Estimates for ideal, clean interfaces

We ran ML-estimated r2SCAN+rVV10 on IrO2(110) (P42/mnm) covered by Nb2GaC(0001) (P63/mmc) and found that its work of separation is 5 J/m². We ran ML-estimated r2SCAN+rVV10 on Cmcm ZrSi2(010) on F-43m ZnS(110) (remark: this method failed a lab check: work of separation) and found that its work of separation is 1.67 J/m². When NbAs(103) (I41md) covered by MnAl(001) (P4/mmm) is calculated with ML-estimated r2SCAN+rVV10, the work of separation is 2.8 J/m². We ran ML-estimated r2SCAN+rVV10 on Pm-3m BaMoO3(110) on Pm-3m MgAu(110) and found that its work of separation is 1.48 J/m². When TaAs2(20-1) (C2/m) covered by PtGe(101) (Pnma) is calculated with ML-estimated r2SCAN+rVV10, the work of separation is 1.96 J/m². When Bi(0001) on TiSi-ended Ti5Si3(10−11) (Mn5Si3 structure) is calculated with ML-estimated r2SCAN+rVV10 (remark: this method has passed no lab check, and failed one on pairs that react), the work of separation is 1.31 J/m². When KF(100) (Fm-3m) covered by MoO2(001) (P42/mnm) is calculated with ML-estimated r2SCAN+rVV10 (remark: this method failed a lab check: work of separation), the work of separation is 0.72 J/m². We ran ML-estimated r2SCAN+rVV10 on LaAlO3(11-20) (R-3c) covered by LaGaO3(100) (Pnma) and found that its work of separation is 3.47 J/m². We ran ML-estimated r2SCAN+rVV10 on CdSe(11-20) (P63mc) covered by PrN(100) (Fm-3m) and found that its work of separation is 0.61 J/m². When PrOCl(001) (P4/nmm) covered by HfH2(101) (I4/mmm) is calculated with ML-estimated r2SCAN+rVV10 (remark: this method failed a lab check: work of separation), the work of separation is 0.4 J/m². When Pm-3m LuMg(100) on P63/mmc Pt2B(0001) is calculated with ML-estimated r2SCAN+rVV10, the work of separation is 4.37 J/m². When Ga2O3(10-11) (R-3c) covered by Si2N2O(110) (Cmc21) is calculated with ML-estimated r2SCAN+rVV10, the work of separation is 2.35 J/m². We ran ML-estimated r2SCAN+rVV10 on Pm-3m ThRh3(110) on Fd-3m Ge(110) (remark: this method failed a lab check: work of separation) and found that its work of separation is 4.25 J/m². When Fm-3m Co2MnAl(110) on Im-3m Fe(110) is calculated with ML-estimated r2SCAN+rVV10, the work of separation is 5.29 J/m². We ran ML-estimated r2SCAN+rVV10 on NdB3O6(10-1) (C2/c) covered by Ni2Si(100) (Pnma) (remark: this method failed a lab check: work of separation) and found that its work of separation is 1 J/m². We ran ML-estimated r2SCAN+rVV10 on LaZn5(10-10) (P6/mmm) covered by ThRh3(100) (Pm-3m) and found that its work of separation is 4.52 J/m².